Crystal  Space group  Functional  Remark  Predicted energy band gap [eV]
Sr3ZnNiO6  R-3c  ML-HSE06  -  3.3
Ca2PdAuN  P4/mmm  ML-HSE06  -  0.0
Ba2Y2O5  C2/m  an ML model of an optimally tuned hybrid with spin-orbit coupling  -  5.1
Bi8Ge7InTe20  Cm  ML-HSE06  -  0.0
CsNa2Al4AgTe8  P-1  ML-HSE06  -  2.6
Dy3Cd4GaHg2S12  Fdd2  ML-GW (G0W0 from HSE06)  4f levels left out  2.9
Zr2TaNi2Pd2As4  Pm  ML-HSE06  -  0.0
Ca2RhZrGa6  P2_1/c  ML-HSE06  -  0.0
Sr5Ca2Te7(BO3)14  P-1  ML-PBE0  -  5.7
Mo5NiP2  C2  ML-HSE06  -  0.0
Ba2SiGe8PdPt6  P4/mbm  ML-HSE06  -  0.0
KCuAlF6  C2/c  ML-HSE06  -  4.8